# Predictions of a model fitted to DFT for materials that may not exist (not first-principles results)

At the ML-r2SCAN+rVV10 level, the Ru (0001)–1L-GeSe interface shows an ideal work of separation (unrelaxed) of 2.51 J/m².
At the ML-r2SCAN+rVV10 level, the NbC (100)–1L-PtTe2 interface shows an ideal work of separation (unrelaxed) of 0.88 J/m².